These calculated values have been blurred a little, so none is exact.

Within the approximate LDA (VASP, on a learned potential's structure, mesh ang: 32) approximation, the per-defect segregation energy for a (10-11) boundary between ruthenium grains with N inserted in cavity 2 and C in cavity 3 takes the value -0.20 eV.
The entry for substitutional Cd on the Ga or In site at the In0.25Ga0.75As/GaAs(001) heterointerface (1.56 x 10^14 cm^-2) records the approximate HSE06 hybrid DFT energy of segregation to the interface from within In0.25Ga0.75As as 0.02 eV.
The approximate HSE06 hybrid DFT value of the binding energy (Fermi energy at mid-gap, > 0 is attractive) for a pair made of substitutional Nb on the Zr site and substitutional Y on the Zr site in baddeleyite (zirconium(IV) oxide) is -0.02 eV.
Question: For diffusion of the Al(Zr)-Vac(Zr) complex in rock-salt zirconium(III) nitride (Fm-3m, No. 225) (remark: The lowest form has the vacancy as far from the guest as the definition allows, so they may repel, and be kept together only by the definition), what is the highest saddle-point energy for solute jumps in approximate r2SCAN meta-GGA? Answer: about 2.18 eV.
The approximate r2SCAN meta-GGA (8+/6+) charge transition level above the VBM for S on O's site next to S on O's site in monoclinic HfO2 (P21/c) (remark: the host may rearrange around S_O–S_O(+8); S_O–S_O(+8) may not be converged; S_O–S_O(+6) may not be converged; the host may rearrange around S_O–S_O(+6); a level of S_O–S_O may be missing) is about -0.02 eV.
Within approximate r²SCAN (Ansatz, unrelaxed), the change in n-type Schottky barrier height for Ga_Si at the a-Ti0.50(Si,Ge)0.50/Si0.5Ge0.5 contact (sample 2, plane 2, site 2, neighbors: 1 Ti, 2 Ge, 2 Si) comes to about 0.19 eV.
System: diffusion of interstitial In in tetragonal tin(II) oxide (P4/nmm, No. 129, +1 charge state); functional: approximate HSE06 hybrid DFT; migration energy in the (0 0 1) plane: 0.82 eV.
Property: conduction band lineup (PbSe measured from LaAlO3); system: cubic PbSe (110)/rhombohedral LaAlO3 (11-20); approximate r²SCAN+rVV10 with HSE06 band edges value: about -1.89 eV.
Method: approximate PBE0; property: (−/2−) charge transition level above the VBM; structure: a pair made of substitutional N on the O site and substitutional Na on the Mg site in MgO (magnesium monoxide); value: about 4.01 eV.
The approximate r2SCAN meta-GGA number for the binding energy (Vac(Si)^0 + H(i)^- -> (Vac(Si)–H(i))^-, > 0 is attractive) of a pair made of a Si vacancy defect and an interstitial H atom in 3C-carborundum (F-43m, No. 216) (remark: v_Si–H_i can rearrange into a lower defect; v_Si can rearrange into a lower defect) is 4.8 eV.
Result for Mo0.25W0.75Se2 on WS2 (remark: this method failed a lab check: barrier for holes), approximate r²SCAN+rVV10 with HSE06 band edges level, valence band lineup (WS2 measured from Mo0.25W0.75Se2): about -0.78 eV.
We report the approximate HSE06 hybrid DFT binding energy (W(Hf)^0 + Y(Hf)^- -> (W(Hf)–Y(Hf))^-, > 0 is attractive) for a pair made of substitutional W on the Hf site and substitutional Y on the Hf site in ordered Hf0.5Zr0.5O2 (Pc, No. 7, ordered alloy structure) as -0.5 eV.
If you need the segregation energy at the most favorable site for the Ir(O) alloy at 800 K, approximate r2SCAN meta-GGA gives -1.37 eV.
Evaluating the migration energy in the (0 0 1) plane for Be migration by the interstitial mechanism in AlN (P63mc, wurtzite, charge +2) (remark: The lowest form's or the saddle's largest moves, in the smaller cell and then in HSE06, add up to over 0.8 Å, so HSE06's value is less sure) with approximate HSE06 hybrid DFT gives 1.0 eV.
As for the YC2/AlGaN2 (10-10) metal-semiconductor junction (remark: this method failed its lab check), the hole Schottky barrier with approximate r²SCAN with HSE06 band edges comes out at about 2.7 eV.
Checked the approximate HSE06 hybrid DFT migration energy in the (0 0 1) plane for diffusion of interstitial Fe in ZnO (zinc monoxide) (+3 charge state, unpaired electrons: 5) (remark: In r2SCAN a form with the displaced host atom further from the guest, or the host further rearranged, lies up to 0.3 eV below the lowest compact form) and got about 0.99 eV.
The table lists the approximate HSE06 hybrid DFT E(As site, bulk GaAs) − E(main interface site) for substitutional N on the As or P site at the In0.5Ga0.5P/GaAs(001) heterointerface (1.56 x 10^14 cm^-2) as 0.18 eV.
